Q: What does ML-r²SCAN give for B in Ta at 400 K?
A: The ΔG_seg (bulk → GB) is -2.63 eV.

Q: What does ML-r²SCAN give for the Au impurity in Al at T = 700 K?
A: The ΔG_seg (bulk → GB) is -0.44 eV.